Cu4Zn3 (I4/mmm) by ML-r²SCAN -> free-carrier plasma energy without interband screening 9.26 eV
Ba₂PBr (#166) by ML-r²SCAN -> E 41.3 GPa